Approximate values from a learned model for known or invented materials:

ML-DFT-HSE06 run on Li₁₄Mn₂Te₉ [P-1] finished: estimated bandgap = 2.83 eV